These calculated values have been blurred a little, so none is exact.

Applied to GaSb/AlAs0.5Sb0.5 on GaSb(001), approximate HSE06 + SOC gives the barrier height for electrons going from GaSb to AlAs0.5Sb0.5 as 0.22 eV.
For a system consisting of a vacancy of Si next to interstitial O in β-Si3N4 (P63/m) (remark: the host may rearrange around v_Si–O_i(-5); v_Si–O_i(-5) may not be converged; the host may rearrange around v_Si–O_i(-6); v_Si–O_i(-6) may not be converged; v_Si–O_i can rearrange into a lower defect), the approximate HSE transition level (-5/-6) above E_v is 4.5 eV.
Approximate r²SCAN | a 2-fold supercell of the Σ3(112) molybdenum grain boundary with carbon in interstice 2 and sulfur replacing the host atom at the tight site | grain boundary segregation energy per defect | about -0.82 eV
Our approximate HSE estimate of the relative energy when substituting for Ge in the bulk-like region of Ge (main interface site = 0) for a substitutional B impurity (Ge or Si site) at the Ge-on-Si(110) interface (1.59×10¹⁴ cm⁻²) is -0.11 eV.
Turning to the junction between InAs0.0625P0.9375 and In0.875Al0.125As0.125P0.875 on InP(001), the approximate HSE06 + SOC barrier height for electrons going from InAs0.0625P0.9375 to In0.875Al0.125As0.125P0.875 amounts to 0.33 eV.
In the approximate HSE description of a substitutional Mg impurity (Ge or Si site) at the Ge-on-Si(110) interface (1.59×10¹⁴ cm⁻²), the E(impurity in Ge) − E(impurity in Si) is -0.97 eV.
The approximate r²SCAN+rVV10 with HSE06 band edges result for the barrier height for holes going from MoSe2 to ZrNBr of the ZrNBr/MoSe2 vdW heterojunction (remark: this method failed a lab check: barrier for holes) is about 1.54 eV.
